{"compound": "BaEuNi4As4", "space_group": "Fmm2", "method": "ML-DFT (r2SCAN)", "estimated bandgap [eV]": 0.00}
{"compound": "(11-20) PtBrI surface", "space_group": "R-3m", "method": "ML-r²SCAN+rVV10", "surface energy γ [J/m2]": 0.23}
{"compound": "film of orthorhombic Ag2GeS3(100) on orthorhombic BaTiO3(010)", "method": "ML-r²SCAN+rVV10 with HSE06 band edges", "valence band offset ΔE_v (positive if lower in the substrate) [eV]": 1.59}
{"compound": "Mg", "space_group": "Im-3m", "system": "dilute-limit Se incorporation", "method": "ML-DFT (r2SCAN)", "heat of solution ΔH_sol from the pure element [eV]": -0.89}
{"compound": "Ce2Zr2O7", "space_group": "P-3m1", "system": "evaluated at temperature T = 300 K", "method": "ML-DFT (r2SCAN)", "κ_lat without phonon-isotope scattering [W/m·K]": 2.48}
{"compound": "hexagonal TaB2(0001) contact on cubic Sc2O3(110)", "method": "ML-r²SCAN+rVV10 with HSE06 band edges", "remark": "this method failed a lab check", "E_c − E_F at the interface [eV]": 1.36}
{"compound": "(221) Cs2PtH6 surface", "space_group": "Fm-3m", "method": "ML-DFT (r2SCAN)", "valence band maximum below the vacuum level [eV]": 5.29}
{"compound": "amorphous Sc86Al14 oxide", "method": "an ML model of a learned potential", "density (d) [g/cm^3]": 3.76}
{"compound": "hexagonal Pm(0001) contact on monoclinic ZrO2(11-1)", "method": "ML-r²SCAN+rVV10 with HSE06 band edges", "remark": "this method failed a lab check; 4f levels left out", "E_c − E_F at the interface [eV]": 0.68}
{"compound": "interface of LaScO3 with CaSnO3 on LaIn0.5Lu0.5O3(001)", "method": "an ML model of a dielectric-dependent hybrid+SOC", "remark": "this method failed a lab check", "conduction band offset ΔE_c (positive if lower in the first layer) [eV]": -2.52}
{"compound": "Ag(110)/1L-GaS", "method": "ML-r²SCAN+rVV10", "ideal work of separation (unrelaxed) [J/m2]": 0.50}
{"compound": "Y4MnBa5", "space_group": "Pmmn", "method": "ML-DFT (r2SCAN)", "E_form [eV atom⁻¹]": 0.11}
{"compound": "Al2Te2S", "space_group": "C2", "method": "ML-hybrid DFT (HSE06)", "estimated bandgap [eV]": 2.75}
{"compound": "BaO(110)–Pt(001) interface", "method": "ML-r²SCAN+rVV10 with HSE06 band edges", "E_c − E_F at the interface [eV]": 1.31}
{"compound": "cubic CaO(100) on an α-SrBr2(110) substrate", "method": "ML-r²SCAN+rVV10", "remark": "this method failed a lab check", "work of separation W_sep [J/m2]": 0.41}
{"compound": "Pb5V3O12Cl", "space_group": "P6_3/m", "method": "ML-DFT (r2SCAN)", "average electron effective mass [m0]": 4.4}
{"compound": "Ca(SCN)2", "space_group": "C2/c", "system": "P incorporated on the S sublattice", "method": "ML-hybrid DFT (HSE06)", "remark": "further charges may be stable", "(0/-1) defect level above the top of the valence band [eV]": 2.20}
{"compound": "amorphous lanthanum niobium oxide (La0.62Nb0.38O1.88)", "method": "ML-r²SCAN+rVV10", "remark": "a learned potential made the glass", "Young's modulus [GPa]": 78}
{"compound": "Sr3Cu3Zn", "space_group": "Cmcm", "method": "ML-DFT (r2SCAN)", "orientation-averaged linear expansion coefficient α(300 K) [×10⁻⁶ K⁻¹]": 19.2}
{"compound": "amorphous hafnium lutetium oxide (Hf0.69Lu0.31O1.845)", "method": "ML-r²SCAN with HSE06's shift", "remark": "a learned potential made the glass; this method failed a lab check", "estimated band gap energy by the Tauc method [eV]": 5.49}
{"compound": "Ca2LaAu2Al7", "space_group": "R-3m", "method": "ML-DFT (r2SCAN)", "shear modulus μ [GPa]": 52}
{"compound": "Ga3AsSe3", "space_group": "Pm", "system": "(10-1) surface", "method": "ML-r²SCAN+rVV10", "surface energy γ [J/m2]": 0.62}
{"compound": "amorphous (Ge0.71Ti0.29)O2", "method": "ML-r²SCAN with HSE06's shift", "remark": "a learned potential made the glass; this method failed a lab check", "estimated band gap energy by the Tauc method [eV]": 4.77}
{"compound": "amorphous Si21.2La10.4Al5.6O55.2N7.5", "method": "ML-DFT (r2SCAN)", "remark": "a learned potential made the glass", "ε_s": 10.8}